The numbers that follow are not calculations or measurements: all are machine-learned estimates of what the specified method would give. Some random noise has been added.

In the ML-estimated r2SCAN description of the Sb(0001)/B-ended aluminium diboride-type ZrB2(0001) interface after the addition of 2.9e14 O atoms per square centimetre (remark: not checked against measurements), the separation energy per unit area (after relaxation, impurity kept on the side that minimizes the energy) is 0.46 J/m².
For a system consisting of an overlayer of Cr(110) on antifluorite-type Na2O(111) with an amount of S equivalent to 0.88 ML at the buried interface (remark: this method failed a lab check: a work of adhesion's change between two substrates), the ML-estimated r2SCAN+rVV10 work of separation (relaxed separated slabs minus the joined interface, per unit area, with the impurity on its preferred side) is 0.5 J/m².
Within ML-estimated r2SCAN+rVV10, the work of separation (relaxed, with the impurity staying on whichever surface gives the lower energy) for olivine-type BeAl2O4(100) coated with NiAl(110), with 0.62 ML of Cr at the boundary (remark: this method failed a lab check: a work of adhesion's change between two substrates) comes to 2.2 J/m².
The short answer is that the ML-estimated r2SCAN+rVV10 film-substrate work of separation (including relaxation, with the impurity remaining on the surface where it is more stable) for the interface between AgMg(110) and α-MoB-type MoB(112) containing 6.5e14 atoms/cm² of C (remark: this method has passed no lab check, and failed one on pairs that react) is 2.0 J/m2.
As for the interface between Mo(110) and Ru-ended RuSi(111) (caesium chloride structure) containing 5.1e14 Cr atoms per square centimetre (remark: this method has passed no lab check, and failed one on pairs that react), the relaxed separation energy per unit area with ML-estimated r2SCAN+rVV10 comes out at about 5.03 J/m².
Checked the ML-estimated r2SCAN relaxed work of separation for a layer of Al3Sc(111) on a substrate of AlF3(01-12) (rhombohedral trifluoride structure) with Cl at a coverage of 0.30 ML sandwiched between them (remark: not checked against measurements) and got 0.43 J/m².
Within ML-estimated r2SCAN+rVV10, the relaxed work of separation (cost per unit area of detaching the film, with the impurity on the more favourable face) for Mo(110) on anti-anatase-type Mo2N(001) with Cr at a coverage of 0.81 ML trapped beneath the film (remark: this method has passed no lab check, and failed one on pairs that react) comes to 4.99 J/m2.
ML-estimated r2SCAN | the interface between Os(0001) and ZnO(10-10) (wurtzite structure) containing O at 0.62 monolayer coverage (remark: not checked against measurements) | relaxed work of adhesion | 0.10 J/m2
For a layer of Au(111) on a substrate of rock salt-type NbC(110) with Mg at 0.92 monolayer coverage sandwiched between them (remark: this method has passed no lab check, and failed one on pairs that react), the relaxed work of separation at the ML-estimated r2SCAN+rVV10 level of theory is 3.4 J/m2.
Within ML-estimated r2SCAN, the work of separation after relaxation for the Cr(110)-on-ZrN(110) (rock salt structure) interface carrying an amount of Cl equivalent to 0.19 ML (remark: not checked against measurements) comes to 0.83 J/m².
Question: For Al(111) deposited over Cl at 0.92 monolayer coverage on TaB(111) (CrB structure) (remark: not checked against measurements), what is the work of separation after relaxation in ML-estimated r2SCAN? Answer: 1.27 J/m2.
When CrB-type VB(111) coated with TiN(001), with O at an areal density of 8.6 nm^-2 at the boundary (remark: this method has passed no lab check, and failed one on pairs that react) is treated with ML-estimated r2SCAN+rVV10, the relaxed work of separation (cost per unit area of detaching the film, with the impurity on the more favourable face) is 1.1 J/m2.
Within ML-estimated r2SCAN+rVV10, the relaxed work of separation (cost per unit area of detaching the film, with the impurity on the more favourable face) for Ta(110) in contact with Ti-ended Ti5Si3(0001) (Mn5Si3 structure) across an interface containing 0.56 ML of F (remark: this method has passed no lab check, and failed one on pairs that react) comes to 1.3 J/m2.
In the ML-estimated r2SCAN description of delafossite-type PtCoO2(01-12) covered first with 1.2e15 atoms/cm² of B and then with Pd(001) (remark: not checked against measurements), the interfacial work of separation is 1.6 J/m2.
Note that the ML-estimated r2SCAN+rVV10 relaxed work of separation for the interface between Ti(0001) and Ti-ended Ti5Si3(10-11) (Mn5Si3 structure) containing 12.3 atoms/nm² of Mn (remark: this method has passed no lab check, and failed one on pairs that react) is about 5.2 J/m2.
Note on the Ir(111)/rock salt-type KCl(001) stack with N at an areal density of 8.2 nm^-2 between the layers (remark: not checked against measurements): separation energy per unit area (after relaxation, impurity kept on the side that minimizes the energy) with ML-estimated r2SCAN is 0.05 J/m².
The value we adopt for the ML-estimated r2SCAN relaxed adhesion energy (work per area to split the interface, minimized over which surface keeps the impurity) of the AgMg(110)/In2O3(110) (bixbyite structure) boundary decorated with O at an areal density of 7.6 nm^-2 (remark: not checked against measurements) is 1.2 J/m².
At the ML-estimated r2SCAN level, the interfacial work of separation for Mo(110) deposited over B at a coverage of 0.44 ML on SrO-ended cubic perovskite-type SrTiO3(001) (remark: not checked against measurements) is 1.58 J/m².
